Estimates, from a fitted model

For each compound: ML-estimated lattice constant [Å]; ML-estimated Debye temperature [K]
Cs0.24CuMo0.12O1.88 (#205) is 9.65, 300
LaCo4Ga8 (#139) is 8.31, 370
Pt4Al2N (#141) is 6.46, 270
YbNaRb2F6 (#225) is 8.09, 290
Nd2As7Pt12 (#176) is 8.97, 210
Br6CrCsMn (#227) is 10.15, 140
Cs2SnHf3O9 (#176) is 6.85, 390
Ca26In9Ru8 (#127) is 8.76, 250
MgSr2I2O2 (#139) is 4.206, 230
Tb2Sn3Ag9P7 (#174) is 9.40, 220
Cu2BH6N (#148) is 7.92, 330
ZnGa2As2 (P63/mmc) is 4.015, 280
La4FeO12 (#229) is 8.14, 360
TbCu5.41Ga6.59 (I4/mmm) is 8.55, 350
lutetium tribromide (#148) is 6.98, 140
HoIn5Pd (#123) is 4.514, 220
Nb4Co2N (#227) is 9.89, 390
GaSb0.94P0.06 (#216) is 6.176, 280
Mg0.76Al2Zn0.24O4 (#227) is 8.21, 840
Li4TiGe2 (#166) is 6.214, 370
NbVIn2O8 (#88) is 5.083, 420
La2Al6Ge3 (#189) is 6.93, 360
CsSr4Sb3O (#140) is 8.71, 190
La0.93Y0.07Co5 (#191) is 5.362, 300
K10Cd3Cl16 (#87) is 10.87, 200
Ba17Tm16Cd8Ge4O57 (#87) is 9.46, 350
Ag4BaSb2 (R-3m) is 4.740, 160
InYbGa (P-62m) is 5.514, 220
Ag0.65Bi0.45I1.84Sb0.16 (#166) is 8.19, 110
CeBSn (#194) is 4.170, 320
ZnH2Pb2I2BrCl2 (#142) is 11.14, 130
RbAs2Os2 (#139) is 4.049, 200